These calculated values have been blurred a little, so none is exact.

For the band offset CBM(InI) − CBM(MgTa2O6) of orthorhombic InI (010)/trirutile MgTa2O6 (100), approximate r2SCAN+rVV10 with HSE06 band edges yields 1.39 eV.
Checked the approximate DFT-HSE06 partition energy in Si0.5Ge0.5 relative to Si for the Si0.5Ge0.5/Si(111) heterojunction with Na incorporated interstitially at the interface (1.95 x 10^14 cm^-2) (remark: the alloy is an ordered stand-in) and got about -0.22 eV.
The approximate PBE0 donor level (+1/0) above Ev for Nb on Hf's site next to Si on Hf's site in monoclinic HfO2 (P21/c) is 3.78 eV.
If you need the donor level (+1/0) above Ev for a vacancy of O next to a vacancy of O in MgO (Fm-3m), approximate DFT-HSE06 gives 4.02 eV.
When silicon-site germanium paired with the fluorine interstitial in 4H-silicon carbide is treated with approximate DFT-HSE06, the complex binding energy for Fermi level at the valence band maximum (positive if bound) is -0.1 eV.
Estimated EF − Ev at the interface for AuGa2 on a 6H-SiC (0001) substrate (remark: this method failed its lab check) (approximate r2SCAN with HSE06 band edges): about 1.12 eV.
For a system consisting of a bilayer with MoSeS on top of MoS2 (remark: this method failed a lab check: barrier for holes), the approximate r2SCAN+rVV10 with HSE06 band edges band offset VBM(MoS2) − VBM(MoSeS) is -0.2 eV.
As for RhZr on amorphous Al2O3 (remark: a learned potential made the glass), the work of separation with slabs frozen at the interface geometry with approximate DFT-r2SCAN comes out at about 2.9 J m-2.
In this work, the band offset VBM(Ge) − VBM(Si0.25Ge0.75) for the interface of Ge on Si0.25Ge0.75(001) (remark: the alloy is an ordered stand-in) at the approximate DFT-r2SCAN level is 0.17 eV.
The approximate DFT-HSE06 number for the metastable triple donor level (+3/+2) above Ev of carbon-site oxygen paired with carbon-site oxygen in 3C-silicon carbide is 0.26 eV.
Estimated complex binding energy for Fermi level in the middle of the gap (positive if bound) for silicon-site boron paired with silicon-site tin in α-quartz silica (No. 154) (approximate DFT-HSE06): 0.59 eV.
Using approximate DFT-r2SCAN, we find that the change in the band discontinuities ΔEv and ΔEc (In0.25Ga0.75As minus GaAs) for phosphorus occupying the arsenic site at the boundary between the In0.25Ga0.75As layer and the underlying GaAs(001) (0.78 x 10^14 cm^-2) is 0.02 eV.
Result for cubic TiPtSn (110)/orthorhombic BiInO3 (010), approximate r2SCAN+rVV10 with HSE06 band edges level, band offset VBM(TiPtSn) − VBM(BiInO3): about 1.41 eV.
